Approximate values from a learned model for known or invented materials.

Compound  Symmetry  Method  Hole mass [m_e]
FeSbO(PO4)2  Pnma  ML-r2SCAN+U  5.6